Surrogate-model predictions

ML-estimated r2SCAN run on tetragonal ZrO2, vacancy-mediated I_O (V_O partner) in the -1 charge state finished: migration enthalpy = 3.13 eV